Output of a DFT surrogate for known or invented materials (not simulated directly).

| formula | functional | remark | formation energy [eV/atom] |
|---|---|---|---|
| non-crystalline tantalum hafnium oxynitride (Hf/(Ta+Hf) = 0.39, N/(N+O) = 0.47) | ML-r2SCAN+rVV10 | a learned potential made the glass | -2.4 |